Estimated by a model fitted to DFT

compound, functional, work of separation [J m⁻²]
P-3m1 BaMg2P2(10-11) on P42/nmc ZrO2(100), ML-r²SCAN+rVV10, 1.07
Pm-3m YMg(100) on Fm-3m Rh(111), ML-r²SCAN+rVV10, 4.13
rock-salt HoS(100) with a tetragonal TaP(103) overlayer, ML-r²SCAN+rVV10, 1.5
rhombohedral KErTe₂(0001) with a rhombohedral RbLaS₂(0001) overlayer, ML-r²SCAN+rVV10, 1.03
CrB-type NiB(010) with a L21 Co₂FeAl(110) overlayer, ML-r²SCAN+rVV10, 3.78
Fd-3m YPt2(110) on P42/mnm RuO2(100), ML-r²SCAN+rVV10, 3.04
P-1 HfZrO4(001) [baddeleyite (001)] on P4/mmm TlAlF4(001), ML-r²SCAN+rVV10, 0.45
orthorhombic Fe₃C(110) with a cubic Co₂MnSi(211) overlayer, ML-r²SCAN+rVV10, 4.07